About these data: all values are estimated by a machine-learned model of the named method and are neither calculated nor measured. Some random noise has been added.

We consider a pair made of La on the Si site and Cl in an interstitial position (La(Si)–Cl(i)) in 3C-SiC, for which the estimated HSE06 binding energy Eb (neutral defects, isolated defects minus complex) is about 1.6 eV.
The predicted binding energy of the complex (energy released on pairing) for neutral pair from neutral constituents for a pair made of an Au-for-Si substitution and a Cl-for-O substitution in orthorhombic Si2N2O (Cmc21, #36), using estimated HSE06, is 6.11 eV.
The estimated HSE06 result for the binding energy (positive if they attract) (between neutral defects) of a bismuth–iron defect pair (Bi_{Se}–Fe_{Zn}) in zinc-blende ZnSe is about 2.7 eV.
The short answer is that the estimated HSE06 association energy (neutral defects, positive means attraction) for the bromine–scandium complex (Br_F–Sc_i) in calcium difluoride (CaF2) (Fm-3m) is 0.1 eV.
Entry for a Pd interstitial defect paired with a vanadium interstitial defect in tetragonal strontium titanium oxide: estimated HSE06 association energy for neutral pair from neutral constituents (isolated defects minus complex) = 1.05 eV.
Turning to a defect pair of a gallium atom occupying a magnesium lattice site and a zinc interstitial in MgO, the estimated HSE06 binding energy for neutral defects (> 0 is attractive) amounts to about 3.0 eV.
Here the complex binding energy for neutral pair from neutral constituents (> 0 is attractive) for a complex of a substitutional F impurity at the P site and a substitutional F impurity at the P site in gallium(III) phosphide is given by estimated HSE06 as 1.0 eV.
The estimated HSE06 functional places the pairing energy (neutral pair from neutral constituents, isolated defects minus complex) for the C_S–Tiᵢ complex in cubic ZnS at 5.6 eV.
The binding energy Eb for neutral defects (positive means attraction) for V_Al–Ag_Al in theta-Al2O3, according to estimated HSE06, is about 1.6 eV.
With exchange and correlation described by estimated HSE06, the binding energy E_b (positive = bound) for neutral defects for the vacancy-indium pair (V_O–In_N) in sinoite (Si2N2O) is 2.9 eV.
Result for interstitial H next to interstitial Sc in monoclinic ZrO2 (P21/c), estimated HSE06 level, binding energy E_b for neutral pair from neutral constituents (positive if bound): 0.1 eV.
Density functional theory with estimated HSE06 puts the E_b (positive means attraction) for neutral defects for P on O's site next to P on O's site in MgO (Fm-3m) at about 1.05 eV.
The estimated HSE06 data give the complex binding energy for neutral defects (> 0 is attractive) for a complex of a nickel-for-tungsten substitution and a boron interstitial in 2H-tungsten disulfide (P6$_3$/mmc) as about 3.2 eV.
Estimated binding energy (positive if they attract) (between neutral defects) for a complex of a Ru substitutional on Y and an interstitial vanadium atom in cubic Y₂O₃ (estimated HSE06): 4.08 eV.
For the Nb_Sn–H_O complex in α-SnO, the binding energy (positive if they attract) (between neutral defects) at the estimated HSE06 level of theory is 0.4 eV.
For reference, the estimated HSE06 binding energy (energy released on pairing) for neutral defects for a vacancy of O next to Ag on Zr's site in monoclinic ZrO2 (P21/c) is 6.1 eV.
Note that the estimated HSE06 binding energy E_b (isolated defects minus complex) for neutral pair from neutral constituents for the Crᵢ-Se_Te associate in zinc telluride is 0.63 eV.
Estimated pairing energy for neutral pair from neutral constituents (energy cost of separating the pair) for W on La's site next to interstitial Sc in hexagonal La2O3 (P-3m1) (estimated HSE06): 1.74 eV.
